README: all listed values are machine-learned estimates of what the stated method would give and should not be cited as calculations or measurements. Some random noise has been added.

As for a single Co atom replacing Si next to Cr occupying one Si site in Si (Fd-3m), the neutral-pair binding energy (positive when the pair is more stable than its separate neutral parts) with ML-estimated HSE06 comes out at 1.4 eV.
The ML-estimated HSE06 value of the pairing energy (isolated neutral defects minus neutral pair, positive if bound) for germanium with Mo on the Ge sublattice sitting right next to a substitutional Ag atom is 0.21 eV.
In the ML-estimated HSE06 description of one Sr atom in place of a host Ge atom in the first coordination shell of the Cr interstitial in SiGe (F-43m), the pair binding energy (energy of the isolated neutral defects minus that of the neutral pair) is about 2.45 eV.
Within the ML-estimated HSE06 approximation, the incremental interstitial binding energy for the complex formed when one Cu atom in an interstitial position joins a vacancy decorated with one Zn on adjacent substitutional sites in Ge (remark: all defects neutral) takes the value 2.7 eV.
This section concerns an extra Al atom between lattice sites attached to the Al4V cluster in germanium (remark: all defects neutral), whose interstitial trapping energy in ML-estimated HSE06 is about 2.55 eV.
According to ML-estimated HSE06, the binding energy (drop in energy from two distant neutral defects to one neutral pair) for a complex of the H_i defect and interstitial Na at nearest-neighbour separation in SiGe, ordered as zinc blende (the real alloy is random) equals about 0.90 eV.
This section concerns interstitial Pd and one Zr atom in an interstitial position side by side in Ge (Fd-3m), whose neutral complex binding energy in ML-estimated HSE06 is 1.25 eV.
For reference, the ML-estimated HSE06 defect-pair binding energy for one N atom in an interstitial position with the La_Si substitutional defect as its nearest neighbour in SiGe (F-43m) (remark: all defects neutral) is 2.1 eV.
Entry for a complex of Ag occupying one Si site and an interstitial S atom at nearest-neighbour separation in SiGe: ML-estimated HSE06 binding energy (cost of moving the two defects far apart, all species neutral) = about 0.8 eV.
If ML-estimated HSE06 is used for the GaSV complex in silicon, the resulting total complex binding energy (summed formation energies of the neutral constituents minus that of the neutral cluster) is about 4.37 eV.
Result for Ta at an interstitial site trapped by a monovacancy with four Mg substituted in its first shell in Si (Fd-3m), ML-estimated HSE06 level, incremental binding energy (separate cluster and interstitial minus the combined complex, all neutral): 2.1 eV.
With exchange and correlation described by ML-estimated HSE06, the binding energy (cost of moving the two defects far apart, all species neutral) for the 1NN complex of one Fe atom in place of a host Si atom with substitutional Pd on the Si site in SiGe, ordered as zinc blende (the real alloy is random) is 0.27 eV.
